Properties predicted by machine learning for materials that may not exist (not calculations):

Crystal; Symmetry; Case; Functional; Remark; Result
S3Pt7Sb4(010) slab; #12; -; ML-DFT (r2SCAN); -; surface energy 0.54 J/m2
P42/mnm SnO2(100) on Aea2 Si2CN4(100); -; -; ML-r2SCAN+rVV10 with HSE06 band edges; -; valence offset (film less substrate) -1.55 eV
In6S7; P21/m; N on S's site; ML-r2SCAN with HSE06 band edges; further charges may be stable; transition level above valence band (+1/0) 0.01 eV
V2Zn3Sn2GeO12; Pmn21; at 300 K; ML-r2SCAN+U; -; isotopically pure lattice thermal conductivity 3.22 W/(m K)
Hg0.3125Zn0.4375Mg0.25S/InP heterojunction, strained to Al0.875Ga0.125As (001); -; -; ML-HSE06 + SOC; this method failed a lab check; hole barrier from the first layer into the second -0.98 eV
CHLiN2; P212121; (100) surface, from the bulk band edges; ML-hybrid DFT (HSE06); -; ionization energy 6.30 eV
ErGa3 on SiGe(001); -; -; ML-DFT (r2SCAN); -; interface energy 0.54 J/m²
cubic La2O3(110)/Ge(110) stack, fit 2; -; -; ML-r2SCAN+rVV10 with HSE06 band edges; -; valence offset (film less substrate) -3.50 eV